Machine-learning estimates, not calculations

Sn in place of one C atom paired with interstitial F in diamond was studied in ML-HSE06, where its binding energy (positive if they attract) (Sn_C(0) + F_i(-1) + h⁺ → Sn_C–F_i(0)) equals 1.04 eV.
Ga at a site normally held by Zn paired with a single Zn atom replacing O at nearest-neighbour distance in wurtzite ZnO was studied in estimated HSE06, where its neutral complex dissociation energy equals 0.58 eV.
Te at an O site next to an extra, interstitial F atom in α-quartz SiO2 was studied in ML-HSE06, where its binding energy (positive if they attract) (Te_O(0) + F_i(-1) → Te_O–F_i(-1)) equals 0.92 eV.
Al on Zr's site next to interstitial N in monoclinic ZrO2 was studied in ML-predicted HSE06, where its pair binding energy at total charge -2 equals 0.35 eV.
Within ML-predicted HSE06, a single Fe atom replacing Al immediately neighbouring the Fe_Al substitutional defect in α-Al2O3 (remark: shallow levels aren't counted) is found to have a transition level above valence band (-2/-3) of 7.8 eV.
Within ML-estimated HSE06, the As_C substitutional defect immediately neighbouring the O interstitial in 4H-SiC (remark: shallow levels aren't counted) is found to have a location of ε(+1/-1) above the valence band edge of 1.96 eV.
Within ML-estimated HSE06, a single Sc atom replacing W next to an extra F atom between lattice sites in bulk 2H-WS2 is found to have a complex binding energy with E_F at the conduction band's bottom of -0.57 eV.
Interstitial Sb with charge +3 in fluorite CaF2 was studied in estimated HSE06, where its activation energy for migration equals 1.89 eV.
Within ML-HSE06, the nearest-neighbour pair of In occupying one Hf site and a single La atom replacing Hf in baddeleyite-type HfO2 is found to have an energy lowering upon pairing, In_Hf(0) + La_Hf(0) → In_Hf–La_Hf(0) of 1.25 eV.
Within estimated HSE06, a N vacancy next to an extra, interstitial Li atom in wurtzite AlN is found to have an energy lowering upon pairing, v_N(+1) + Li_i(+1) → v_N–Li_i(+2) of -0.17 eV.
Within ML-HSE06, the first-neighbour pair formed by the Y-on-La substitution and B occupying one La site in hexagonal La2O3 is found to have a binding energy (positive if they attract) (B_La(+1) + Y_La(0) → B_La–Y_La(+1)) of 0.17 eV.
Within surrogate HSE06, a nearest-neighbor pair of a Sc_Ga substitution and Cd in place of one Ga atom in β-Ga2O3 is found to have a binding energy for E_F pinned at the conduction band's bottom of 0.06 eV.